ML estimates for known or invented materials (not first-principles results):

ML-HSE06+D3 predicts that Pd2SnAl2Br12 (space group R3) has an estimated band gap Eg of 1.95 eV.